TiTeS [P21/m, no. 11] | ML-r²SCAN+rVV10 | SOC-corrected cohesive energy: 4.56 eV/atom